Estimates for ideal, clean interfaces

Immm Na2PtO2(001) deposited on P-31m Li2ZrF6(10-10) was studied in estimated r2SCAN+rVV10, where its work per unit area to separate the interface into two free surfaces equals 0.68 J/m^2.
F-43m ZnSe(111)A on Fm-3m SrF2(111) was studied in estimated r2SCAN+rVV10, where its work per unit area to separate the interface into two free surfaces equals 0.63 J/m^2.
Within estimated r2SCAN+rVV10, P-6m2 TaN(11-20) deposited on Im-3m Ra(100) is found to have a work per unit area to separate the interface into two free surfaces of 1.64 J/m^2.
a Zn(0001)/Al2O3(01−12) (corundum type) stack was studied in estimated r2SCAN+rVV10 (remark: this method failed a lab check: a work of adhesion's change between two substrates), where its reversible work per unit area to separate the interface into two free surfaces equals 0.68 J/m^2.
Within estimated r2SCAN+rVV10, Fd-3m LaNi2(100) deposited on P-6m2 TaN(10-10) is found to have a work per unit area to separate the interface into two free surfaces of 2.5 J/m^2.
a Pb(001)/rock salt-structured KBr(110) stack was studied in estimated r2SCAN+rVV10 (remark: this method failed a lab check: a work of adhesion's change between two substrates), where its reversible work per unit area to separate the interface into two free surfaces equals 0.29 J/m^2.
Within estimated r2SCAN+rVV10, Pm-3m SrHg(110) deposited on Pnma YF3(010) (remark: this method failed a lab check: work of separation) is found to have a work per unit area to separate the interface into two free surfaces of 0.51 J/m^2.
P21/m In6S7(100) deposited on Immm RbO(011) was studied in estimated r2SCAN+rVV10, where its work per unit area to separate the interface into two free surfaces equals 0.44 J/m^2.
Cmcm TaB(111) deposited on Im-3m Ta(110) was studied in estimated r2SCAN+rVV10, where its work per unit area to separate the interface into two free surfaces equals 5.38 J/m^2.
Within estimated r2SCAN+rVV10, Cmcm ScSi(010) on Pm-3m LaMg(110) is found to have a work per unit area to separate the interface into two free surfaces of 1.64 J/m^2.
Within estimated r2SCAN+rVV10, P63/mmc Zr2InN(0001) on Fm-3m Al(110) is found to have a work per unit area to separate the interface into two free surfaces of 3.44 J/m^2.
I4/mmm SrGa4(112) on Pm-3m BaMoO3(100) was studied in estimated r2SCAN+rVV10, where its work per unit area to separate the interface into two free surfaces equals 1.4 J/m^2.